Surrogate-model predictions

| crystal | space group | system | functional | remark | result |
|---|---|---|---|---|---|
| beta-gallia | - | complex formed by Sr replacing Ga and Ti replacing Ga | ML-DFT-HSE06 | shallow levels aren't counted | transition level above valence band (+1/0) 0.6 eV |
| hexagonal La2O3 | P-3m1 | C on O's site next to interstitial Cr | surrogate DFT-HSE06 | shallow levels aren't counted | transition level above valence band (+2/+1) 2.9 eV |